Rough figures, taken from calculations and perturbed at random

approximate HSE06 predicts that a complex of a B_Mg substitution and a Ga atom occupying a Mg site in rock-salt MgO has a depth of the +2/0 level below the CBM of 1.86 eV.

approximate HSE06 gives a Mg_C substitution beside Al on the C site in C (Fd-3m) a depth of the +1/0 level below the CBM of 4.09 eV.

approximate HSE06 predicts that the Al-on-Si substitution in the first coordination shell of a single Al atom replacing Si in α-quartz SiO2 has a transition level below conduction band (+1/0) of 7.62 eV.

approximate HSE06 predicts that a complex of N at a site normally held by O and substitutional N on the O site at nearest-neighbour separation in alpha-Al2O3 (remark: N_O–N_O(+4) may not be converged; the host may rearrange around N_O–N_O(+3); the host may rearrange around N_O–N_O(+4)) has a +4/+3 level below the conduction band minimum of 7.26 eV.

approximate HSE06 gives a complex of germanium in place of one silicon atom and a missing silicon atom in 4H-SiC (remark: Ge_Si–v_Si(-4) may not be converged; Ge_Si–v_Si can rearrange into a lower defect; at or just beyond a band edge in HSE06) an energy of the -3/-4 transition below the conduction band bottom of 0.12 eV.